Rough figures, taken from calculations and perturbed at random

formula & space group & system & method & remark & result \\
\hline
hafnon, HfSiO4 & - & V_Hf-V_O complex & approximate HSE06 & - & CBM-referenced depth of ε(-2/-3) 2.42 eV \\
diamond cubic Si & Fd-3m & nearest-neighbour pair of the Pt_Si substitutional defect and Bi substituting for Si & approximate HSE06 & - & +1/0 level below the conduction band minimum -0.01 eV \\
β-Ga2O3 & - & nearest-neighbor pair of a vacant O site and a Ca_Ga substitution & approximate HSE06 & - & transition level below conduction band (+1/-1) 0.75 eV \\
wurtzite BeO & P63mc & nearest-neighbour configuration of B occupying one Be site and a vacancy left by a missing O atom & approximate HSE06 & B_Be–v_O can rearrange into a lower defect & energy of the +3/+1 transition below the conduction band bottom 5.7 eV \\
bixbyite In2O3 & - & nearest-neighbor pair of a N atom occupying an O site and Al at an In site & approximate HSE06 & - & +2/+1 transition level relative to the CBM (downward) 0.7 eV \\
fluorite CaF2 & - & La_Ca-F_i complex & approximate HSE06 & the host may rearrange around La_Ca–F_i(-1); the host may rearrange around La_Ca–F_i(-2) & transition level below conduction band (-1/-2) 0.31 eV \\
polar orthorhombic HfO2 & - & one Sr atom in place of a host Hf atom adjacent to Sr substituting for Hf & approximate HSE06 & the host may rearrange around Sr_Hf–Sr_Hf(+2) & +2/0 thermodynamic level below the CBM 5.77 eV \\
rutile GeO2 & - & Ge vacancy paired with As substituting for Ge at nearest-neighbour distance & approximate HSE06 & As_Ge–v_Ge(+1) can rearrange into a lower defect; the host may rearrange around As_Ge–v_Ge(+1); the host may rearrange around As_Ge–v_Ge(0); As_Ge–v_Ge can rearrange into a lower defect & +1/0 transition level relative to the CBM (downward) 2.09 eV \\
cubic Y2O3 & Ia-3 & Hf atom occupying an Y site paired with a vacancy on the O site & approximate HSE06 & - & charge transition level (-1/-2) below the conduction band minimum 0.18 eV \\
2H-WSe2 & - & W vacancy & approximate HSE06 & - & transition level below conduction band (-2/-3) 0.39 eV \\
monoclinic ZrO2 & - & complex of substitutional lanthanum on the zirconium sublattice and a tantalum atom occupying a zirconium site & approximate HSE06 & - & transition level below conduction band (0/-1) 0.22 eV \\